* Ca3ZrW6Si8 (P1): ML-r²SCAN rigidity modulus 91 GPa
* Ge4S4I (I4/m): ML-r2SCAN+rVV10 rigidity modulus 18.5 GPa
* CoS (P3m1): ML-r2SCAN+D4 rigidity modulus 32.4 GPa
* GeN₈ScTi₆ (Fm-3m): ML-r²SCAN rigidity modulus 165 GPa
* Ge₃MnSe₄ (Pm): ML-r2SCAN+rVV10 rigidity modulus 21.3 GPa
* CuLaSe₂ (P2₁/c): ML-r2SCAN+rVV10 rigidity modulus 31.9 GPa
* MgO₁₈Rh₆Sr₆Zr (R-3): ML-r²SCAN rigidity modulus 55 GPa
* RhPdAuSn (Pmmm): ML-r²SCAN rigidity modulus 64 GPa
* AuHf2Fe2 (I4/mmm): ML-r2SCAN+rVV10 rigidity modulus 61 GPa
* BiNdS₄ (P2₁/c): ML-r²SCAN rigidity modulus 27.0 GPa
* C₃H₈BrNPd (P2₁/c): ML-r2SCAN+rVV10 rigidity modulus 5.6 GPa
* ordered LaSb₀.₂₅P₀.₇₅ (Cmmm): ML-r2SCAN+rVV10 rigidity modulus 43.0 GPa
* La₂O₄Zn (Imm2): ML-r²SCAN rigidity modulus 49 GPa
* Al₈Li₈Mg₈NiSi₇ (I-42m): ML-r²SCAN rigidity modulus 51 GPa
* Rb2Tl4Cu3I3O9 (Cc): ML-r²SCAN rigidity modulus 13.9 GPa
* AcBiMo3O12 (P21): ML-r²SCAN rigidity modulus 23.6 GPa